Estimated by a model fitted to DFT

Formula	Theory	Remark	Work of separation [J/m2]
Fm-3m Li2Te(111) on P-4m2 Ga2AsP(100) [zincblende (110)]	ML-predicted r²SCAN+rVV10	-	0.47
R-3c Zr3O(0001) on P3121 AlPO4(0001)	ML-predicted r²SCAN+rVV10	this method failed a lab check: work of separation	2.45
face-centered cubic Au(110) with a hexagonal NiAs(10-11) overlayer	ML-predicted r²SCAN+rVV10	-	2.19
R32 Ni3Se2(11-20) on Im-3m Ta(110)	ML-predicted r²SCAN+rVV10	-	4.66
Pb(111)/tetragonal zirconia-structured HfO$_{2}$(101) interface	ML-predicted r²SCAN+rVV10	this method failed a lab check: a work of adhesion's change between two substrates	0.47
Fm-3m Cu(100) on P63/mmc Mo2GaC(0001)	ML-predicted r²SCAN+rVV10	-	4.43
α-Ti$_{3}$SiC$_{2}$(0001) with a CsCl-type HoRh(111) overlayer	ML-predicted r²SCAN+rVV10	-	4.21
Pm-3m SrTiO3(100) on P-4m2 CdZnTe2(001) [zincblende (100)]	ML-predicted r²SCAN+rVV10	-	0.66